According to ML-r2SCAN, mercury(II) iodide nitrate (Hg(NO3)I) (P-1, no. 2) (temperature: 300 K) has a κL (isotopically pure) of 0.69 W/mK.
At the ML-r2SCAN level, cadmium perrhenate (CdRe2O8) (P-3m1, no. 164) shows an ε(0) of 5.12.
According to ML-r²SCAN+rVV10, an Al3Sc (111)/B-terminated Mo2B (001) (CuAl2 type) stack (remark: this method failed a lab check) has an interfacial work of separation of 3.34 J/m2.
According to ML-r²SCAN+rVV10, melt-quenched amorphous Si–B–O–N (22.4 at.% Si, 15.6 at.% B, 49.6 at.% O and 12.4 at.% N) (remark: a learned potential made the glass) has a density ρ of 2.16 g cm⁻³.